Within ML-DD-RSH-CAM, Y-site Zr (ZrY) in YZn3N3 (space group P63/mmc, no. 194) (remark: further charges may be stable) is found to have an ε(+1/0) − Ev of 2.08 eV.